Estimates, from a fitted model

# ML-estimated band gap [eV]
Cu2ZnSn0.9Si0.1Se4 = 1.08
monoclinic Zn3Ga0.8In1.2Te6 [C2] = 1.58
InCoS = 0.48
H2MnCoO4 = 1.63
Rb5Li3Sn3HgS11 = 2.63
Dy3Mn3AgSO13 = 2.12
Dy4Ti(SO)4 = 0.96
BaCs2SnS4 = 3.35
Gd2Se4Zn = 2.00
V4H2Se9 = 0.47
cubic Zn0.01Cd0.99S [F-43m] = 2.42
KYbBi = 0.30
Cd2IPO6 = 3.89
Rb0.45K2.55PH14O11 = 6.35
Ba0.39Eu0.61TiO3 [Pm-3m] = 1.94
Zr0.98Ba0.02O2 [I41/amd] = 5.42